Surrogate-model predictions

With estimated r²SCAN, we obtain for Cr migration by the vacancy mechanism in SiC (space group P63mc) (4H, on Si's site, paired with a vacancy of Si, charge 0) a migration barrier of 5.22 eV.